Values estimated by a neural network for materials that may not exist.

We ran ML-DFT-r2SCAN on Nb2CH [P3m1] and found that its ρ(300 K) is 13.9 μΩ cm. We ran ML-DFT-r2SCAN on Zr3Mg9Th4Hf2N18 [Amm2] and found that its estimated energy band gap is 1.17 eV. We ran ML-PBEsol with spin–orbit coupling on Cr2Pt5Y [I4/mmm] and found that its ρ(300 K) is 43.2 μΩ cm. When CuGaSeS [Cc] is calculated with ML-HSEsol, the estimated energy band gap is 1.76 eV. We ran ML-r2SCAN+rVV10 on a-WGeAsTe (atomic ratio W:Ge:As:Te = 17:20:36:27) (remark: a learned potential made the glass) and found that its formation energy E_f is 0.03 eV atom⁻¹. We ran ML-r2SCAN with HSE06 band edges on Al_{Ti} in Ti2Sm2O5S2 [I4/mmm] (growth conditions most conducive to defect formation) (remark: further charges may be stable) and found that its E_form (EF at midgap) is 0.36 eV. We ran ML-DFT-HSE06 on C10H16F4Pd [C2/c] and found that its estimated energy band gap is 4.31 eV. When amorphous Mg42Hf37Ti17Y4 oxide is calculated with ML-r2SCAN+rVV10 (remark: a learned potential made the glass), the density is 6.20 g cm⁻³.